Formula; Space group; Case; Functional; Remark; Result
La3InSc4O12; Pm; neutral O vacancy; ML-r2SCAN; -; ΔM_tot per vacancy 0.00 Bohr magnetons
KTl3U2S6; P4/m; -; ML-r2SCAN+rVV10; -; hole effective mass in the ab plane 10 mₑ
Zr2Y2SnC3; P63/mmc; -; ML-r2SCAN; -; reflectance (λ = 633 nm) 50 %
trigonal Te (10-10) covered by hexagonal Ti (10-11); -; -; ML-r2SCAN+rVV10 with HSE06 band edges; this method failed a lab check; hole injection barrier 0.0 eV
Ag2HgSnTe2O2; C2; -; ML-r2SCAN+rVV10; -; max. phononic bandgap width 151 cm^-1
Sc2Cu2Ni; Immm; -; ML-r2SCAN; -; second-order elastic constant C33 148 GPa
Ba3DyIrO6; R-3c; -; ML-r2SCAN; -; phonon free energy at 600 K -101 meV per atom
CaI3Cl; Cmcm; -; ML-r2SCAN+rVV10; -; effective electron mass in the c direction 0.8 mₑ
La4Zn; I4/m; -; ML-r2SCAN; -; reflectance (λ = 450 nm) 69 %
EuZn3InCu4Pd; P2/m; -; ML-r2SCAN; -; second-order elastic constant C44 37 GPa
SrPtO3; Cmcm; -; ML-r2SCAN; -; refractive index 2.6
bcc Cr (100) on a tetragonal AlGaAs2 (100) [zincblende (110)] substrate; -; -; ML-r2SCAN+rVV10; -; shortest film–substrate distance 2.5 angstrom